Predictions of a model fitted to DFT for real and hypothetical materials (not first-principles results)

Calculations on a (11-20)-oriented NiHfO3 surface (space group R3c) with an ML model of the study of adsorption in HSE06 (starting from r²SCAN's structures) yield an E_ads(F) from HSE06 of -0.12 eV.
Calculations on a (001)-oriented CaCu2As2 surface (space group P4/nmm) with an ML model of the study of adsorption in HSE06 (starting from r²SCAN's structures) yield an E_ads(H) from HSE06 of -0.19 eV.
With an ML model of the study of adsorption in HSE06 (starting from r²SCAN's structures), we obtain for the (001) surface plane of dititanium carbide (Ti2C) (space group P4/nmm) an E_ads(H) from HSE06 of -1.07 eV.
Calculations on the (0001) surface of Th3Si2Te (space group P63/mmc) with an ML model of the study of adsorption in HSE06+D4 (starting from r²SCAN+rVV10's structures) yield a ΔE_ads of O (HSE06-D4) of -3.16 eV.
Calculations on the (110) surface plane of dithorium tricarbide (Th2C3) (space group I-43d) with an ML model of the study of adsorption in HSE06+D4 (starting from r²SCAN's structures) yield an adsorption energy E_ads of OH calculated using HSE06 with the D4 dispersion correction of -2.56 eV.
With ML-RPBE, we obtain for a (0001)-oriented ScZr3N4 surface (space group R-3m) a ΔE_H (RPBE) of -1.08 eV.
With ML-RPBE, we obtain for a (110)-oriented NaTi5Te10 surface (space group P-1) a ΔE_S (RPBE) of -0.47 eV.
Calculations on a (001)-oriented CaPdSb surface (space group Pnma) with an ML model of the study of adsorption in HSE06+D4 (starting from r²SCAN's structures) yield a ΔE_ads of H (HSE06-D4) of -0.28 eV.
Calculations on the (0001) surface of Cu2AgAu6 (space group R3) with an ML model of the study of adsorption in HSE06 (starting from r²SCAN+rVV10's structures) yield an energy of adsorption of CO from the Heyd–Scuseria–Ernzerhof (HSE06) functional of -0.31 eV.
Calculations on a (010)-oriented La4PrHf6Fe4N14 surface (space group Pnma) with ML-DFT (r2SCAN) yield an energy of adsorption of OOH (r²SCAN meta-GGA) of 1.58 eV.
With an ML model of the study of adsorption in HSE06 (starting from r²SCAN's structures), we obtain for a (31-2)-oriented Mg5Au4Zn2 surface (space group C2/m) an energy of adsorption of OH from the Heyd–Scuseria–Ernzerhof (HSE06) functional of -1.21 eV.
Calculations on the (016) surface of Zr2Rh3Pd3 (space group Pmmm) with ML-RPBE yield a ΔE_O (RPBE) of -0.51 eV.
With ML-RPBE, we obtain for a (01-15)-oriented V2Al2C surface (space group R-3m) a *CO adsorption energy ΔE from RPBE of -1.41 eV.
Calculations on a (101)-oriented ScHf4TaGe4 surface (space group P4/m) with ML-DFT (r2SCAN) yield an Ead of H using r²SCAN of -1.28 eV.
Calculations on a (101)-oriented CsPbF5 surface (space group Imma) with ML-RPBE yield a *COOH adsorption energy ΔE from RPBE of 0.37 eV.
With an ML model of the study of adsorption in HSE06 (starting from r²SCAN's structures), we obtain for a (0001)-oriented As8Zr27N24 surface (space group R32) an energy of adsorption of OH from the Heyd–Scuseria–Ernzerhof (HSE06) functional of 0.60 eV.
With ML-DFT (r2SCAN), we obtain for a (11-26)-oriented Fe2Ag6Ge3Se9S3 surface (space group R-3) an Ead of O using r²SCAN of 1.44 eV.
With an ML model of the study of adsorption in HSE06+D4 (starting from r²SCAN+rVV10's structures), we obtain for a (102)-oriented Ag3CrSe4 surface (space group I-42m) a ΔE_ads of S (HSE06-D4) of 0.28 eV.
With ML-DFT (r2SCAN), we obtain for the (10-11) surface of Zr4Ti8Co6Te2O (space group P3m1) an energy of adsorption of CO (r²SCAN meta-GGA) of -3.09 eV.
With ML-DFT (r2SCAN), we obtain for a (11-20)-oriented Zr3O surface (space group R-3c) an Ead of O using r²SCAN of -3.48 eV.
With an ML model of the study of adsorption in HSE06 (starting from r²SCAN's structures), we obtain for a (100)-oriented SeSc2S4 surface (space group Pnma) an E_ads(H) from HSE06 of 0.16 eV.
With ML-DFT (r2SCAN), we obtain for a (0001)-oriented CoHfN2 surface (space group P3m1) an Ead of F using r²SCAN of -0.65 eV.
With ML-RPBE, we obtain for a (001)-oriented Ni9Ge surface (space group Amm2) a *OH adsorption energy ΔE from RPBE of 0.00 eV.
With ML-DFT (r2SCAN), we obtain for a (0001)-oriented VInPt2 surface (space group P-3) an energy of adsorption of CO (r²SCAN meta-GGA) of -1.02 eV.
Calculations on the (121) surface of Th5GeSe4 (space group I4/m) with ML-DFT (r2SCAN) yield an energy of adsorption of H2O (r²SCAN meta-GGA) of -0.75 eV.
Calculations on a (103)-oriented ordered BeTe0.6Se0.4 surface (space group I-4m2) with an ML model of the study of adsorption in HSE06 (starting from r²SCAN's structures) yield an energy of adsorption of CO from the Heyd–Scuseria–Ernzerhof (HSE06) functional of -0.77 eV.
With ML-RPBE, we obtain for a (100)-oriented V6PtIn surface (space group Pm-3) a *OOH adsorption energy ΔE from RPBE of 1.96 eV.
Calculations on the (20-1) surface of LaMg6Ge2 (space group C2/m) with ML-RPBE yield a ΔE_Cl (RPBE) of -2.08 eV.
With ML-BEEF-vdW, on RPBE's structures, we obtain for the (021) surface of Ba3RhZn (space group Pmmn) an adsorption energy ΔE_H calculated with the BEEF-vdW functional of -0.49 eV.
With an ML model of the study of adsorption in HSE06+D4 (starting from r²SCAN's structures), we obtain for the (100) surface plane of cerium monotelluride (CeTe) (space group Fm-3m) a ΔE_ads of N (HSE06-D4) of -0.70 eV.
With an ML model of the study of adsorption in HSE06+D4 (starting from r²SCAN's structures), we obtain for a (221)-oriented Ba3Pt4Zn7 surface (space group C2/m) a ΔE_ads of N (HSE06-D4) of 0.27 eV.
Calculations on the (311) surface of ScRhIrGa (space group F-43m) with ML-RPBE yield a *OH adsorption energy ΔE from RPBE of -1.08 eV.